Surrogate-model predictions

When the As_Zr-Be_Zr pair in monoclinic ZrO2 is calculated with ML-estimated HSE06, the defect-pair binding energy for As_Zr(+1) + Be_Zr(-2) → As_Zr–Be_Zr(-1) is 0.87 eV.

We ran ML-HSE06 on the P-on-Si substitution as a nearest neighbour of Cl at a site normally held by C in 3C-SiC (remark: shallow levels aren't counted) and found that its +1/0 level, VBM-referenced is 2.14 eV.

We ran surrogate HSE06 on Lu on the Hf sublattice directly beside Ag occupying one Hf site in o-HfO2 (Pca21) (remark: shallow levels aren't counted) and found that its location of ε(-3/-4) above the valence band edge is 2.09 eV.